Surrogate-model predictions

estimated DFT (r2SCAN) gives Sc$_{i}$ diffusion in zinc sulfide (F-43m) (zinc-blende, q = +3) a migration barrier of 1.4 eV.
ML-estimated hybrid DFT (HSE06) predicts that W$_{i}$ diffusion in cadmium telluride (F-43m) (zinc-blende, q = +2) has a migration barrier of 1.12 eV.
ML-predicted hybrid DFT (HSE06) gives Mn migration by the interstitial mechanism in GeO2 (P3121) (α-quartz, charge +3) a migration barrier of 0.39 eV.
ML-DFT (r2SCAN) predicts that Cr$_{i}$ diffusion in tin monoxide (P4/nmm) (tetragonal, q = +1) has a migration barrier of 0.72 eV.
estimated hybrid DFT (HSE06) gives Zr$_{i}$ diffusion in zinc oxide (P6$_{3}$mc) (wurtzite, q = +2) a migration barrier of 1.12 eV.
ML-DFT (r2SCAN) gives Ni$_{i}$ diffusion in hafnium oxide (Pca2$_{1}$) (polar orthorhombic, q = +1) a migration barrier of 1.67 eV.
estimated DFT (r2SCAN) predicts that B$_{i}$ diffusion in zirconia (P2$_{1}$/c) (monoclinic, q = -1) has a migration barrier of 1.67 eV.
surrogate hybrid DFT (HSE06) gives migration of the Ti$_{Ge}$–v$_{Ge}$ pair in germanium (Fd-3m) (diamond-cubic, q = -2) a migration barrier of 1.45 eV.
ML-estimated hybrid DFT (HSE06) gives migration of the Cl$_{C}$–v$_{C}$ pair in carbon (Fd-3m) (diamond-cubic, q = -1) a migration barrier of 7.22 eV.
ML-DFT (r2SCAN) gives Mo$_{i}$ diffusion in hafnium silicate (I4$_{1}$/amd) (zircon-type, q = 0) a migration barrier of 0.92 eV.
surrogate hybrid DFT (HSE06) gives Ag$_{i}$ diffusion in gallium oxide (C2/m) (β-phase, q = +2) a migration barrier of 0.33 eV.
surrogate DFT (r2SCAN) gives Ge$_{i}$ diffusion in alumina (C2/m) (θ-phase, q = +2) a migration barrier of 0.93 eV.
ML-estimated DFT (r2SCAN) gives Re migration by the vacancy mechanism in Si (Fd-3m) (diamond-cubic, on Si's site, paired with a vacancy of Si, charge +1) a migration barrier of 2.16 eV.